These calculated values have been blurred a little, so none is exact

Task: estimate the approximate HSE06 result for Ca on Hf's site next to Ti on Hf's site in monoclinic HfO2 in P21/c.
Answer: binding energy of the complex for $\mathrm{Ca_{Hf}}^{-2}$ + $\mathrm{Ti_{Hf}}^{-1}$ -> ($\mathrm{Ca_{Hf}}$-$\mathrm{Ti_{Hf}}$)$^{-3}$ (energy cost of separating the pair) -0.59 eV